According to ML-DFT (r2SCAN), BaZrSi3O9 (P-6c2) (for T = 300 K) has a wavenumber below which vibrational modes carry 50% of the heat current of 54 cm⁻¹.
At the ML-DFT (r2SCAN) level, AgSb2 (P21/c) (for T = 300 K) shows a wavenumber below which vibrational modes carry 50% of the heat current of 21 cm⁻¹.
According to ML-DFT (r2SCAN), CaGa2SiO6 (P-1) (at 300 K) has a wavenumber below which vibrational modes carry 50% of the heat current of 69 cm⁻¹.
According to ML-DFT (r2SCAN), Ga2CO5 (Pnnm) (for T = 300 K) has a wavenumber below which vibrational modes carry 50% of the heat current of 69 cm⁻¹.
According to ML-r2SCAN+U, CaMn(CS3)2 (R-3) (for T = 300 K) has a wavenumber below which vibrational modes carry 50% of the heat current of 49 cm⁻¹.
According to ML-DFT (r2SCAN), Y3RhO6 (Cmc21) (for T = 300 K) has a wavenumber below which vibrational modes carry 50% of the heat current of 60 cm⁻¹.
According to ML-DFT (r2SCAN), Dy3NiBSe7 (P63) (at 300 K) has a wavenumber below which vibrational modes carry 50% of the heat current of 32 cm⁻¹.
At the ML-r2SCAN+U level, SrFe2SbRuO9 (P-4m2) (at 300 K) shows a wavenumber below which vibrational modes carry 50% of the heat current of 71 cm⁻¹.